Machine-learning estimates, not calculations

Calculations on the Hf vacancy and the Al_Hf substitutional defect on neighbouring sites in monoclinic HfO2 with ML-predicted HSE06 yield a binding energy of the neutral pair of 1.17 eV. With estimated HSE06, we obtain for a single Au atom replacing Si adjacent to a single F interstitial in 4H-SiC an energy lowering upon pairing, Au_Si(-2) + F_i(-1) → Au_Si–F_i(-3) of -0.27 eV. With ML-HSE06, we obtain for Nb substituting for Al paired with an Y_Al substitution in corundum (Al2O3) a neutral-state association energy of 0.31 eV.